C4 Mn1 Ti3 (Pm-3m) | ML-DFT-PBEsol | magnetization M 0.001 μB/atom